{"formula": "Zr₃Ir/ZnTe (001) interface", "xc": "ML-r2SCAN with HSE06 band edges", "remark": "this method failed a lab check", "electron barrier [eV]": 1.13}
{"formula": "Pt₃In/GaSb (100) interface", "xc": "ML-r2SCAN with HSE06 band edges", "remark": "this method failed a lab check", "electron barrier [eV]": 0.42}
{"formula": "Ru/diamond (110) interface", "xc": "ML-r2SCAN with HSE06 band edges", "remark": "this method failed a lab check", "electron barrier [eV]": 4.31}
{"formula": "Sc₃RuC₄/α-Ga₂O₃ (0001) interface", "xc": "ML-r2SCAN with HSE06 band edges", "remark": "this method failed a lab check", "electron barrier [eV]": -0.09}
{"formula": "ZrNi3 on GaN(000-1)", "xc": "ML-r2SCAN with HSE06 band edges", "remark": "this method failed a lab check", "electron barrier [eV]": 0.98}
{"formula": "YIn3 on CdS(000-1)", "xc": "ML-r2SCAN with HSE06 band edges", "remark": "this method failed a lab check", "electron barrier [eV]": 0.03}
{"formula": "Nb₃Pt/InP (100) interface", "xc": "ML-r2SCAN with HSE06 band edges", "remark": "this method failed a lab check", "electron barrier [eV]": 0.37}
{"formula": "TiGe2 on BP(110)", "xc": "ML-r2SCAN with HSE06 band edges", "remark": "this method failed a lab check", "electron barrier [eV]": 1.20}